Estimated by a model fitted to DFT

orthorhombic YSi(001) grown on tetragonal Hf₂Ge(211)
functional: ML-r2SCAN+rVV10
work per unit area to separate the interface into two free surfaces: 2.37 J/m2

cubic LiBr(110) grown on cubic CeO₂(110)
functional: ML-r2SCAN+rVV10
work per unit area to separate the interface into two free surfaces: 1.01 J/m2

body-centered cubic K(111) grown on face-centered cubic Rh(110)
functional: ML-r2SCAN+rVV10
work per unit area to separate the interface into two free surfaces: 1.51 J/m2

tetragonal W₂B(001) grown on cubic Ge(100)
functional: ML-r2SCAN+rVV10
remark: this method failed a lab check: work of separation
work per unit area to separate the interface into two free surfaces: 3.75 J/m2

rhombohedral RbLuO₂(0001) grown on orthorhombic BaZnOS(110)
functional: ML-r2SCAN+rVV10
work per unit area to separate the interface into two free surfaces: 0.6 J/m2

tetragonal FePt(101) grown on tetragonal BaMoO₄(101)
functional: ML-r2SCAN+rVV10
remark: this method failed a lab check: work of separation
work per unit area to separate the interface into two free surfaces: 0.55 J/m2

hexagonal PtSb(10-10) grown on orthorhombic YSi(111)
functional: ML-r2SCAN+rVV10
work per unit area to separate the interface into two free surfaces: 1.71 J/m2

Cu3Au(111) on Sn-ended Zr2SnC(0001) (211 MAX structure)
functional: ML-r2SCAN+rVV10
remark: this method has passed no lab check, and failed one on pairs that react
reversible work per unit area to separate the interface into two free surfaces: 2.32 J/m2

cubic YP(100) grown on cubic ScPtSb(100)
functional: ML-r2SCAN+rVV10
remark: this method failed a lab check: work of separation
work per unit area to separate the interface into two free surfaces: 1.33 J/m2

MgCu2-type ZrW₂(100) grown on cubic SrTe(100)
functional: ML-r2SCAN+rVV10
remark: this method failed a lab check: work of separation
work per unit area to separate the interface into two free surfaces: 1.34 J/m2

orthorhombic NbB(010) grown on cubic Nb₃Sn(100)
functional: ML-r2SCAN+rVV10
work per unit area to separate the interface into two free surfaces: 4.3 J/m2

P63/mmc Co(10-10) on Cmcm YGe3(010)
functional: ML-r2SCAN+rVV10
work per unit area to separate the interface into two free surfaces: 3.57 J/m2

P6/mmm HfB2(10-11) on Fm-3m Mg2Si(111)
functional: ML-r2SCAN+rVV10
remark: this method failed a lab check: work of separation
work per unit area to separate the interface into two free surfaces: 1.57 J/m2

Sr(001) bonded to N-terminated tungsten carbide-structured TaN(0001)
functional: ML-r2SCAN+rVV10
remark: this method has passed no lab check, and failed one on pairs that react
reversible work per unit area to separate the interface into two free surfaces: 3.38 J/m2

monoclinic Pd₅B₂(100) grown on hexagonal CuAlO₂(11-20)
functional: ML-r2SCAN+rVV10
remark: this method failed a lab check: work of separation
work per unit area to separate the interface into two free surfaces: 1.58 J/m2

cubic ThO₂(110) grown on orthorhombic SrSnO₃(001)
functional: ML-r2SCAN+rVV10
work per unit area to separate the interface into two free surfaces: 1.54 J/m2